Estimates from a network trained on simulations for materials that may not exist (not first-principles results):

Task: estimate the ML-r2SCAN meta-GGA result for rhombohedral MgPdF6 in R-3.
Answer: optical permittivity ε_opt 2.8

Task: estimate the ML-r2SCAN meta-GGA result for Tl2SiGe2Sb2Se8 in P1.
Answer: optical dielectric constant calculated with r2SCAN 9

Task: estimate the ML-r²SCAN and HSE06 result for Ba2RhF8 in C2/m.
Answer: optical permittivity ε_opt 2.4

Task: estimate the ML-r2SCAN meta-GGA result for tetragonal CdClF in P4/nmm.
Answer: optical permittivity ε_opt 3.2

Q: What does ML-HSE06 hybrid DFT give for monoclinic GdTiNbO6 in P2_1/c?
A: The optical permittivity ε_opt is 4.6.

Q: What does ML-r2SCAN meta-GGA give for orthorhombic In2GaAs3 in C222_1?
A: The optical dielectric constant calculated with r2SCAN is 13.

Task: estimate the ML-HSE06, on the structure from r²SCAN result for tetragonal Ca4ScO4N in I4mm.
Answer: high-frequency dielectric constant (HSE06) 4.0

Task: estimate the ML-r2SCAN meta-GGA result for triclinic Lu3Sb5O12 in P-1.
Answer: optical dielectric constant calculated with r2SCAN 4.6

Q: What does ML-HSE06, on the structure from r²SCAN give for triclinic BaSrZnWO6 in P-1?
A: The high-frequency dielectric constant (HSE06) is 4.2.

Q: What does ML-HSE06 hybrid DFT give for orthorhombic La3AgS2O3 in Pnma?
A: The optical permittivity ε_opt is 5.5.

Task: estimate the ML-r²SCANh result for Ra3MoO6 in Fm-3m.
Answer: optical permittivity ε_opt 4.3

Q: What does ML-r2SCAN meta-GGA give for rhombohedral BaZr4(SbO4)6 in R-3?
A: The optical permittivity ε_opt is 3.7.

Task: estimate the ML-HSE06 hybrid DFT result for CeY3S6 in P21/m.
Answer: optical permittivity ε_opt 5.7

Task: estimate the ML-HSE06, on the structure from r²SCAN+U result for monoclinic LiFeGeO4 in Pc.
Answer: optical permittivity ε_opt 3.1

Task: estimate the ML-r²SCANh result for rhombohedral MgZnTi2S6 in R3.
Answer: optical permittivity ε_opt 10

Q: What does ML-r²SCAN0 give for rhombohedral Zr8PoO8Se7 in R3?
A: The optical permittivity ε_opt is 7.4.

Q: What does ML-PBE0 give for orthorhombic Sr5Sc6O14 in Cmc2_1?
A: The optical permittivity ε_opt is 3.6.

Task: estimate the ML-r2SCAN meta-GGA result for La2GdO4 in P63/mmc.
Answer: optical dielectric constant calculated with r2SCAN 6.7

Q: What does ML-r2SCAN meta-GGA give for orthorhombic ZnGaON in Pca2_1?
A: The optical permittivity ε_opt is 4.8.

Q: What does ML-HSE06 hybrid DFT give for monoclinic LiAlMo2O8 in C2/c?
A: The optical permittivity ε_opt is 3.2.

Task: estimate the ML-r2SCAN meta-GGA result for trigonal SnTePb3O10 in P-31c.
Answer: optical permittivity ε_opt 5.7

Q: What does ML-r²SCAN+U and HSE06 give for orthorhombic La2Tm2HfNiO9 in C222?
A: The optical permittivity ε_opt is 4.1.

Q: What does ML-HSE06 hybrid DFT give for PCuW2N8 in P1?
A: The optical permittivity ε_opt is 7.7.

Task: estimate the ML-HSE06 hybrid DFT result for orthorhombic Li2Si3S7 in Pbcm.
Answer: optical permittivity ε_opt 4.0